Surrogate-model predictions (not calculations):

When HfNi2Si2 [I4/mmm] is calculated with ML-r²SCAN, the direction-averaged coefficient of linear thermal expansion (CLTE) at room temperature is 8.7 ppm/K.